{"formula": "AuCuSc", "sg": "P4/nmm", "xc": "ML-r2SCAN", "absorptive part ε_2 of the complex permittivity for 633 nm light": 18.6}